KCr$_5$S$_8$ in #12 / ML-DFT-r2SCAN / electron effective mass: 2.4 m_e
R32 Ni3Se2(10-11) on P21/c Ca3WO6(010) / ML-r²SCAN+rVV10 with HSE06 band edges (remark: this method failed a lab check) / electron barrier: 1.1 eV
Ta$_4$FeGe in #124 / ML-DFT-r2SCAN / plasma frequency: 2.1 eV
crystalline W3TaC4 on amorphous Al2O3 with 2 O/nm² between them / ML-DFT-r2SCAN (remark: a learned potential made the glass; this method failed a lab check) / effective work function: 5.0 eV